Estimates for ideal, clean interfaces

Pm-3m HfRu(110) on F-43m SiC(110) | ML-predicted r2SCAN+rVV10 (remark: this method failed a lab check: work of separation) | interface separation energy 4.81 J m⁻²
P213 ZrOS(110) on R3m BaTiO3(11-20) | ML-predicted r2SCAN+rVV10 | interface separation energy 1.49 J m⁻²
MoP2(111)/Re(10-10) interface | ML-predicted r2SCAN+rVV10 | interface separation energy 4.06 J m⁻²
TiGe2(010)/ZrSiSe(001) interface | ML-predicted r2SCAN+rVV10 | interface separation energy 0.57 J m⁻²
TiRe(111)/SmRh(111) interface | ML-predicted r2SCAN+rVV10 | interface separation energy 4.26 J m⁻²
I-43d Cu15Si4(110) on Pm-3m TbZn(110) | ML-predicted r2SCAN+rVV10 | interface separation energy 2.75 J m⁻²
Cu2HgSiSe4(010)/SnS(100) interface | ML-predicted r2SCAN+rVV10 | interface separation energy 0.31 J m⁻²
Ti3InN(111)/LaB6(111) interface | ML-predicted r2SCAN+rVV10 | interface separation energy 3.52 J m⁻²
RbTbSe2(10-14)/CeO2(111) interface | ML-predicted r2SCAN+rVV10 | interface separation energy 0.62 J m⁻²
Pa(110)/V2AlC(10-10) interface | ML-predicted r2SCAN+rVV10 | interface separation energy 3.24 J m⁻²
Dy2O3(110)/ZnTe(110) interface | ML-predicted r2SCAN+rVV10 | interface separation energy 0.53 J m⁻²
HoS(100)/Ta2O5(110) interface | ML-predicted r2SCAN+rVV10 (remark: this method failed a lab check: work of separation) | interface separation energy 1.45 J m⁻²
Li(110) on Al-ended Ti2AlN(0001) (211 MAX structure) | ML-predicted r2SCAN+rVV10 (remark: this method has passed no lab check, and failed one on pairs that react) | work of interfacial separation per unit area 1.82 J m⁻²
Cu3Au(111) on MoSi2(001) (molybdenum disilicide structure) | ML-predicted r2SCAN+rVV10 (remark: this method has passed no lab check, and failed one on pairs that react) | work of interfacial separation per unit area 3.08 J m⁻²
hexagonal GaN(11-20)/FeAs2(010) interface | ML-predicted r2SCAN+rVV10 | interface separation energy 1.39 J m⁻²
NbGa3(112)/MgO2H2(0001) interface | ML-predicted r2SCAN+rVV10 (remark: this method failed a lab check: work of separation) | interface separation energy 0.35 J m⁻²
Ba2ZnBi2(010)/K3OI(110) interface | ML-predicted r2SCAN+rVV10 | interface separation energy 0.35 J m⁻²
Cmcm NbB(010) on Fm-3m Pd(111) | ML-predicted r2SCAN+rVV10 | interface separation energy 5.18 J m⁻²
FeAl3Si2(100)/Ir(110) interface | ML-predicted r2SCAN+rVV10 | interface separation energy 5.04 J m⁻²
R-3m RbLuS2(0001) on P63/mmc GaSe(0001) | ML-predicted r2SCAN+rVV10 | interface separation energy 0.22 J m⁻²
KBrO3(11-20)/GeSe(001) interface | ML-predicted r2SCAN+rVV10 | interface separation energy 0.24 J m⁻²
I-42d MgSiAs2(001) on F-43m GaSb(100) | ML-predicted r2SCAN+rVV10 | interface separation energy 2.36 J m⁻²
rhombohedral InSe(0001)/cubic CdS(110) interface | ML-predicted r2SCAN+rVV10 | interface separation energy 0.22 J m⁻²
ScNiBi(110)/ScPdSb(100) interface | ML-predicted r2SCAN+rVV10 | interface separation energy 1.68 J m⁻²
Mg(0001) on SnO(001) (litharge structure) | ML-predicted r2SCAN+rVV10 (remark: this method failed a lab check: a work of adhesion's change between two substrates) | work of interfacial separation per unit area 0.34 J m⁻²
P4/mmm MnIr(112) on I-4 Ni3P(110) | ML-predicted r2SCAN+rVV10 | interface separation energy 3.45 J m⁻²
NbAs(001)/TaO2(100) interface | ML-predicted r2SCAN+rVV10 | interface separation energy 2.71 J m⁻²
CoAl(110)/RhSi(001) (FeSi structure) interface | ML-predicted r2SCAN+rVV10 (remark: this method has passed no lab check, and failed one on pairs that react) | work of interfacial separation per unit area 3.45 J m⁻²
TmAu(100)/Co2MnGe(100) interface | ML-predicted r2SCAN+rVV10 | interface separation energy 3.8 J m⁻²
Im-3m W(110) on P63/mmc Mo2GaC(10-10) | ML-predicted r2SCAN+rVV10 | interface separation energy 3.22 J m⁻²
tetragonal GeO2(110)/CaSe(100) interface | ML-predicted r2SCAN+rVV10 | interface separation energy 0.63 J m⁻²
P-6m2 NbN(10-10) on Pm-3m BaMoO3(100) | ML-predicted r2SCAN+rVV10 | interface separation energy 2.34 J m⁻²